Machine-learning estimates, not calculations

compound & functional & remark & work of separation [J/m²] \\
\hline
F-43m AlP(110) on Pm-3m SrMnO3(110) & surrogate r²SCAN+rVV10 & - & 1.9 \\
CdSnAs$_{2}$(100)/LiBr(100) & surrogate r²SCAN+rVV10 & - & 0.2 \\
Pb(100)/Pd$_{2}$Si(11$\bar{2}$1) & surrogate r²SCAN+rVV10 & - & 1.6 \\
SnO$_{2}$(101)/SnWO$_{4}$(010) & surrogate r²SCAN+rVV10 & - & 1 \\
Im-3m Na(100) on Pnnm PtGe2(110) & surrogate r²SCAN+rVV10 & - & 1.3 \\
Sn(100)/W$_{2}$C(010) & surrogate r²SCAN+rVV10 & - & 2.8 \\
Fm-3m Pb(111) on R-3m RbYS2(10-14) & surrogate r²SCAN+rVV10 & this method failed a lab check: work of separation & 0.4 \\
Pnma IrGe(011) on Pm-3m ScAl3(100) & surrogate r²SCAN+rVV10 & - & 2.9 \\
LaB$_{6}$(111)/TiB(101) & surrogate r²SCAN+rVV10 & - & 2.9 \\
Li$_{2}$O(111)/AlN(11$\bar{2}$0) & surrogate r²SCAN+rVV10 & - & 1.4 \\
LaZn$_{5}$(0001)/rhombohedral InSe(0001) & surrogate r²SCAN+rVV10 & this method failed a lab check: work of separation & 0.5 \\
NdHg(110)/SrBi$_{2}$O$_{4}$(100) & surrogate r²SCAN+rVV10 & this method failed a lab check: work of separation & 1 \\
hexagonal NbN(10$\bar{1}$0)/NbB(001) & surrogate r²SCAN+rVV10 & - & 3.5 \\
MnP-structured NiSi(011)/Li(110) interface & surrogate r²SCAN+rVV10 & this method has passed no lab check, and failed one on pairs that react & 2.6 \\
I4/mmm Bi2O2Te(101) on Pnma SrZnO2(001) & surrogate r²SCAN+rVV10 & - & 0.7 \\
Pm-3m PrCd(100) on Pm-3m Ca3SnO(110) & surrogate r²SCAN+rVV10 & this method failed a lab check: work of separation & 1.3 \\